Properties predicted by machine learning for materials that may not exist

MoO3 in P21/m, Cl on O's site; ML-r2SCAN+rVV10 with HSE06 band edges (remark: further charges may be stable); transition level above valence band (+1/0) 2.22 eV
RhCuO2 in R-3m, No. 166, Dy on the Cu site; ML-r2SCAN with HSE06 band edges (remark: further charges may be stable; 4f levels left out); transition level above valence band (+1/0) 2.17 eV
gallia in P63mc, F_{O} defect; ML-DFT-HSE06 (remark: further charges may be stable); transition level above valence band (+1/0) 4.12 eV
hafnium disulphide in P-3m1, H_{i} defect; ML-r2SCAN+rVV10 with HSE06 band edges (remark: further charges may be stable); transition level above valence band (+1/0) 1.77 eV
SrCa2Te3 in P-3m1, Te_{i} defect; ML-DFT-HSE06 (remark: further charges may be stable); transition level above valence band (+1/0) 0.21 eV
trimagnesium dinitride in Ia-3, Al_{Mg} defect; ML-r2SCAN with HSE06 band edges (remark: further charges may be stable); transition level above valence band (+1/0) 2.69 eV
Mg3ZnO4 in P-43m, Co on Mg's site; ML-r2SCAN with HSE06 band edges (remark: further charges may be stable); transition level above valence band (+1/0) 2.11 eV
YVO4 in I41/amd, Si on V's site; ML-DD-RSH-CAM (remark: further charges may be stable); transition level above valence band (+1/0) 1.21 eV
LiGeSeS in P2/m, S_{i} defect; ML-r2SCAN with HSE06 band edges (remark: further charges may be stable); transition level above valence band (+1/0) 0.41 eV
AlPSe4 in P-42c, Vac_{Se} defect; ML-DD-RSH-CAM (remark: further charges may be stable); transition level above valence band (+1/0) 0.76 eV
triberyllium dinitride in Ia-3, O_{N} defect; ML-r2SCAN with HSE06 band edges (remark: further charges may be stable); transition level above valence band (+1/0) 4.23 eV
CdSnAsP in I212121, Pm on Cd's site; ML-r2SCAN+rVV10 with HSE06 band edges (remark: further charges may be stable; 4f levels left out); transition level above valence band (+1/0) 0.71 eV